Surrogate-model predictions

| Formula | Space group | Case | Method | Remark | Result |
|---|---|---|---|---|---|
| ZnSe | - | Ti–Re defect pair (Ti_Zn–Re_Zn) | ML-HSE06 | - | binding energy (positive if they attract) (Re_Zn(+1) + Ti_Zn(+1) → Re_Zn–Ti_Zn(+2)) -0.13 eV |
| 3C-SiC | F-43m, no. 216 | P–B defect pair (P_C–B_Si) | ML-HSE06 | shallow levels aren't counted | transition level below conduction band (+1/0) 2.18 eV |